* YRu2Sb2 in I4/mmm: ML-DFT (r2SCAN) −ε1/ε2 at 633 nm 0.00